Machine-learning estimates, not calculations

| compound | method | remark | result |
|---|---|---|---|
| cubic NdB₆ (111)/tetragonal PrOI (001) stack | estimated r2SCAN+rVV10 | this method failed a lab check: work of separation | interface separation energy 0.29 J m⁻² |
| cubic YAg (110)/hexagonal NaO (101̄0) stack | estimated r2SCAN+rVV10 | this method failed a lab check: work of separation | interface separation energy 3.1 J m⁻² |
| Hf (0001)/Sr-terminated SrVO₃ (001) interface | estimated r2SCAN+rVV10 | this method has passed no lab check, and failed one on pairs that react | work of interfacial separation per unit area 1.83 J m⁻² |
| Fm-3m ThN(100) on P4/mbm Hf3Si2(100) | estimated r2SCAN+rVV10 | - | interface separation energy 2.99 J m⁻² |
| P213 CoSi(111) on P63/mmc Pt2Si3(0001) | estimated r2SCAN+rVV10 | - | interface separation energy 3.45 J m⁻² |
| monoclinic ZrTe₃ (001)/cubic HfO₂ (110) stack | estimated r2SCAN+rVV10 | this method failed a lab check: work of separation | interface separation energy 0.47 J m⁻² |
| cubic Rh (110)/cubic ScRh₃ (110) stack | estimated r2SCAN+rVV10 | - | interface separation energy 5.61 J m⁻² |
| monoclinic TaTe₂ (201̄)/cubic ZrW₂ (100) stack | estimated r2SCAN+rVV10 | - | interface separation energy 2.04 J m⁻² |
| hexagonal NbN (101̄0)/trigonal TiS₂ (0001) stack | estimated r2SCAN+rVV10 | this method failed a lab check: work of separation | interface separation energy 0.49 J m⁻² |
| Pd (111)/RuO₂ (101) interface | estimated r2SCAN+rVV10 | this method has passed no lab check, and failed one on pairs that react | work of interfacial separation per unit area 2.07 J m⁻² |
| P3121 Te(10-10) on Fm-3m KH(100) | estimated r2SCAN+rVV10 | - | interface separation energy 0.34 J m⁻² |
| Pb(001) on W2B(101) (CuAl2 structure) | estimated r2SCAN+rVV10 | this method has passed no lab check, and failed one on pairs that react | work of interfacial separation per unit area 2.19 J m⁻² |
| orthorhombic RuAl₂ (111)/cubic BAs (110) stack | estimated r2SCAN+rVV10 | - | interface separation energy 2.09 J m⁻² |
| cubic Ni₃Ge (110)/cubic Lu₂Ti₂O₇ (110) stack | estimated r2SCAN+rVV10 | this method failed a lab check: work of separation | interface separation energy 1.67 J m⁻² |
| hexagonal Lu (101̄1)/cubic LuNiSb (110) stack | estimated r2SCAN+rVV10 | this method failed a lab check: work of separation | interface separation energy 2.51 J m⁻² |
| cubic Ac (111)/orthorhombic Ag₃Sn (100) stack | estimated r2SCAN+rVV10 | - | interface separation energy 1.93 J m⁻² |
| hexagonal Hf (101̄0)/monoclinic Ta₂Te₃ (201̄) stack | estimated r2SCAN+rVV10 | - | interface separation energy 1.67 J m⁻² |
| trigonal Sc₂C (011̄1)/orthorhombic Ru₅Si₃ (010) stack | estimated r2SCAN+rVV10 | - | interface separation energy 3.59 J m⁻² |
| tetragonal Th₂N₂Te (103)/monoclinic BaBiO₃ (111) stack | estimated r2SCAN+rVV10 | - | interface separation energy 1.6 J m⁻² |
| P6/mmm NbB2(11-20) on I4/mmm Ba4As2O(001) | estimated r2SCAN+rVV10 | this method failed a lab check: work of separation | interface separation energy 1.66 J m⁻² |
| orthorhombic NiSi (111)/hexagonal Er (101̄0) stack | estimated r2SCAN+rVV10 | - | interface separation energy 3.82 J m⁻² |
| cubic KZnF₃ (110)/rhombohedral RbDyS₂ (101̄4) stack | estimated r2SCAN+rVV10 | - | interface separation energy 0.74 J m⁻² |
| cubic SrHg (100)/cubic MgO (100) stack | estimated r2SCAN+rVV10 | this method failed a lab check: work of separation | interface separation energy 0.48 J m⁻² |
| monoclinic Nb₂O₅ (100)/rhombohedral Bi₂GeTe₄ (0001) stack | estimated r2SCAN+rVV10 | - | interface separation energy 0.28 J m⁻² |
| orthorhombic CoB (210)/tetragonal Ca₂ZnN₂ (001) stack | estimated r2SCAN+rVV10 | this method failed a lab check: work of separation | interface separation energy 1.32 J m⁻² |
| Fm-3m Al(111) on Fm-3m Cs2TeBr6(111) | estimated r2SCAN+rVV10 | this method failed a lab check: work of separation | interface separation energy 0.44 J m⁻² |
| cubic OsSi (100)/rhombohedral TlBiTe₂ (101̄4) stack | estimated r2SCAN+rVV10 | - | interface separation energy 2.02 J m⁻² |
| I4/mmm WSi2(101) on F-43m ZnS(110) | estimated r2SCAN+rVV10 | this method failed a lab check: work of separation | interface separation energy 1.23 J m⁻² |
| cubic FeRh (100)/cubic VIr₃ (100) stack | estimated r2SCAN+rVV10 | - | interface separation energy 5.32 J m⁻² |
| cubic Ti₃AlN (111)/hexagonal V₂AlC (0001) stack | estimated r2SCAN+rVV10 | - | interface separation energy 5.36 J m⁻² |
| hexagonal MgB₂ (0001)/cubic YIr₂ (111) stack | estimated r2SCAN+rVV10 | - | interface separation energy 5.15 J m⁻² |
| hexagonal Co (0001)/rhombohedral KLaTe₂ (0001) stack | estimated r2SCAN+rVV10 | this method failed a lab check: work of separation | interface separation energy 0.36 J m⁻² |